Formula, Functional, Remark, Ec − EF at the interface [eV]
single-layer PdS2/NiSi2(111), ML-r2SCAN+rVV10 with HSE06 band edges, this method failed a lab check, 0.69
Pd(001)/Y2Si2O7(111) interface, ML-r2SCAN+rVV10 with HSE06 band edges, -, 3.08